Estimates, from a fitted model

# ML-estimated volume per atom [Å³ per atom]; ML-estimated melting temperature T_m [K]; ML-estimated modulus of compression [GPa]
Hf3Cr4Fe18Ge18B2: 13.11 1446 167
CuPbS2: 22.3 908 57
B2Pb2S7: 21.5 863 27.1
Sr2TmInSe5: 27.3 1481 46.2
Fm-3m Hf2MnSb: 19.09 1916 123
Ag5Cl9Cs4: 29.3 702 21.3
Ce2.98Zr0.02AlN0.95: 24.4 1571 69
Cu7P6Ag4O24: 11.45 1109 68
Sc2Ba3Ge3O12: 14.63 1941 105
SbCSe3NF6: 18.59 411 14.0
Eu3Sn2Sb4: 30.7 1227 39.9
NaHf2LiF11 (C2/m, no. 12): 13.47 961 41.5
DyInAl0.05Rh0.95: 20.9 1539 101
O2RbV: 16.19 1650 67
Sc4FeI13: 37.4 854 15.1
LiLa2RuSe6 (P2_1/c, no. 14): 23.0 1370 62
LuNaP4O12: 12.90 1245 58
HoClTeO4: 16.97 1402 64
ZrGeNa6 (C2/m, no. 12): 32.1 708 15.6
CuB2As2H10C: 10.79 480 16.1
KP2Au3: 24.1 939 33.5
Ti6Se: 17.05 1692 114
Ca4HfN4: 16.73 1903 97
Na3AuO: 19.34 998 35.1